# Properties predicted by machine learning for materials that may not exist (not first-principles results)

| formula | space group | theory | result |
|---|---|---|---|
| face-centered cubic Ag(110) grown on cubic TmAu(110) | - | ML-r2SCAN+rVV10 | contact potential difference Φ(film) − Φ(substrate) 0.64 eV |
| CaY3Pd8 | F-43m | ML-r2SCAN | R at the reflectance dip 52.9 % |